Machine-learning estimates, not calculations

Within estimated r²SCAN+rVV10, the monoclinic Pd7Se2(001)/trigonal magnesium bromide (0001) interface (remark: this method failed a lab check: work of separation) is found to have a work of separation of 0.3 J m-2.

the cubic scandium trialuminide (110)/tetragonal tin(101) interface was studied in estimated r²SCAN+rVV10, where its work of separation equals 1.9 J m-2.